- ScRuRhSi2 (I-4m2, tetragonal): ML-r2SCAN interband contribution to ε_2 at 1 eV 21.6
- C8H22Al2F2N2O8Bi2 (P-1, triclinic): ML-r2SCAN+rVV10 vibrational free energy F_vib at T = 600 K 130 meV/atom